Estimated by a model fitted to DFT

{"formula": "MgO", "sg": "Fm-3m", "case": "Se atom at an interstitial site [-2], rock-salt", "xc": "ML-predicted r2SCAN", "kinetic barrier to long-range diffusion [eV]": 1.83}
{"formula": "3C-SiC", "case": "Ge_Si-Pt_C complex", "xc": "estimated HSE06", "remark": "shallow levels aren't counted", "+2/+1 thermodynamic level below the CBM [eV]": 1.48}
{"formula": "zinc-blende InP", "sg": "F-43m", "case": "As at a site normally held by In in the first coordination shell of a single O atom replacing P", "xc": "ML-HSE06", "fixed-charge binding energy for As_In(0) + O_P(0) + e⁻ → As_In–O_P(-1) [eV]": 1.22}
{"formula": "anatase TiO2", "case": "Zn on the Ti sublattice immediately neighbouring O substituting for Ti", "xc": "surrogate HSE06", "remark": "shallow levels aren't counted", "-1/-2 thermodynamic level (from VBM) [eV]": 1.75}
{"formula": "Al2O3", "case": "mobile interstitial Si carrying total charge -2, θ-phase", "xc": "ML-r2SCAN", "diffusion barrier [eV]": 0.86}
{"formula": "bixbyite In2O3", "sg": "Ia-3", "case": "first-neighbour pair formed by a single S atom replacing O and Si at a site normally held by O", "xc": "ML-HSE06", "remark": "shallow levels aren't counted", "ε(+1/0) − E_V [eV]": 2.22}
{"formula": "NiSi2", "case": "Mo_Si–V_Si complex, fluorite-type", "xc": "ML-r2SCAN", "migration enthalpy [eV]": 1.95}
{"formula": "β-Ga2O3", "case": "complex of Si replacing an O atom and a Sn atom occupying a Ga site", "xc": "surrogate HSE06", "remark": "shallow levels aren't counted", "ε(0/-1) referenced to the valence band edge [eV]": 3.08}
{"formula": "hexagonal La2O3", "case": "W_La-F_i pair", "xc": "ML-HSE06", "binding energy, neutral complex from neutral partners [eV]": 3.66}
{"formula": "wurtzite GaN", "case": "Sn on Ga's site next to Te on N's site", "xc": "surrogate HSE06", "binding energy (attraction positive) for Sn_Ga(+1) + Te_N(+1) → Sn_Ga–Te_N(+2) [eV]": -0.75}
{"formula": "bixbyite Y2O3", "case": "1NN complex of one Cu atom in an interstitial position with the Al-on-Y substitution", "xc": "estimated HSE06", "energy lowering upon pairing, Al_Y(0) + Cu_i(+1) → Al_Y–Cu_i(+1) [eV]": 0.74}
{"formula": "ZnO", "sg": "P63mc", "case": "Si on interstitial sites, q = 0, wurtzite", "xc": "estimated r2SCAN", "kinetic barrier to long-range diffusion [eV]": 0.92}
{"formula": "cubic diamond (C)", "case": "one Mg atom in place of a host C atom and Cl at a site normally held by C on neighbouring sites", "xc": "surrogate HSE06", "defect-pair binding energy for Cl_C(+2) + Mg_C(0) → Cl_C–Mg_C(+2) [eV]": 4.72}
{"formula": "Sc2O3", "sg": "Ia-3", "case": "As on interstitial sites in the +3 charge state, bixbyite", "xc": "ML-predicted r2SCAN", "kinetic barrier to long-range diffusion [eV]": 1.95}
{"formula": "2H-MoS2", "case": "Ga_Mo substitution next to Sc at a Mo site", "xc": "ML-estimated HSE06", "remark": "shallow levels aren't counted", "energy of the -2/-3 transition below the conduction band bottom [eV]": 0.35}
{"formula": "diamond cubic Si", "case": "V_Si defect with Fe at an interstitial site as its nearest neighbour", "xc": "ML-HSE06", "binding energy evaluated at the valence band's top [eV]": 1.27}
{"formula": "diamond-cubic Ge", "sg": "Fd-3m", "case": "N atom occupying a Ge site paired with a Ni_i interstitial", "xc": "surrogate HSE06", "remark": "shallow levels aren't counted", "depth of the +1/-1 level below the CBM [eV]": 0.6}
{"formula": "monoclinic HfO2", "case": "nearest-neighbor pair of a copper atom at an interstitial site and niobium at a hafnium site", "xc": "ML-predicted HSE06", "binding energy for Nb_Hf(-1) + Cu_i(-1) → Nb_Hf–Cu_i(-2) [eV]": 0.2}
{"formula": "zinc-blende SiGe", "case": "substitutional Se on the Ge site and the Sb_Si substitutional defect on neighbouring sites, an ordered alloy", "xc": "ML-predicted HSE06", "complex binding energy, Sb_Si(+1) + Se_Ge(0) + e⁻ → Sb_Si–Se_Ge(0) [eV]": 0.86}
{"formula": "zinc-blende ZnTe", "case": "Re_Zn + V_Zn complex, q = -3", "xc": "ML-HSE06", "migration enthalpy [eV]": 1.68}
{"formula": "wurtzite AlN", "sg": "P63mc", "case": "Ga_Al substitutional defect immediately neighbouring Li at an interstitial site", "xc": "estimated HSE06", "Fermi-level-dependent binding energy at mid-gap [eV]": 0.08}
{"formula": "zinc-blende CdTe", "case": "Pt on interstitial sites in charge state +1", "xc": "ML-r2SCAN", "migration barrier [eV]": 0.49}
{"formula": "zircon-type ZrSiO4", "case": "complex of As substituting for Si and Ge in place of one Si atom", "xc": "surrogate HSE06", "remark": "shallow levels aren't counted", "ε(+1/-1) referenced to the valence band edge [eV]": 4.53}
{"formula": "beta-Si3N4", "sg": "P63/m", "case": "complex of C at a N site and Mg in place of one Si atom", "xc": "ML-estimated HSE06", "binding energy of the pair in charge state 0 [eV]": 1.28}
{"formula": "α-quartz SiO2", "case": "Lu at a Si site next to Mg replacing a Si atom", "xc": "ML-HSE06", "remark": "shallow levels aren't counted", "thermodynamic 0/-1 level above the valence band [eV]": 2.56}
{"formula": "zinc-blende GaAs", "sg": "F-43m", "case": "beryllium on the gallium site paired with a Cl_As substitution", "xc": "ML-HSE06", "binding energy for Be_Ga(-1) + Cl_As(0) → Be_Ga–Cl_As(-1) [eV]": 0.49}
{"formula": "monoclinic ZrO2", "sg": "P21/c", "case": "Ge-on-Zr substitution immediately neighbouring an interstitial Mn atom", "xc": "surrogate HSE06", "charge-conserving binding energy for Ge_Zr(-2) + Mn_i(0) → Ge_Zr–Mn_i(-2) [eV]": 0.52}
{"formula": "Hf0.5Zr0.5O2 in hafnia's polar orthorhombic form, with Hf and Zr in alternate (001) planes", "case": "N on O's site next to Re on Hf's site", "xc": "ML-estimated HSE06", "reaction energy gain for N_O(+3) + Re_Hf(+3) → N_O–Re_Hf(+6) [eV]": -0.77}
{"formula": "GeO2", "case": "-1 state of the P interstitial, rutile", "xc": "estimated r2SCAN", "migration enthalpy [eV]": 1.62}
{"formula": "hexagonal BN", "case": "C on B's site next to interstitial Li", "xc": "surrogate HSE06", "remark": "shallow levels aren't counted", "E(+2/+1) − E_VBM [eV]": 2.16}
{"formula": "zinc-blende GaP", "sg": "F-43m", "case": "Ga_i-Mn_i complex", "xc": "ML-estimated HSE06", "binding energy of the +2 complex [eV]": 0.52}
{"formula": "InGaZnO4", "sg": "P2/m", "case": "1NN complex of Al substituting for Ga with La on the In sublattice, an ordered alloy", "xc": "ML-estimated HSE06", "binding energy (positive if they attract) (Al_Ga(0) + La_In(0) → Al_Ga–La_In(0)) [eV]": 0.03}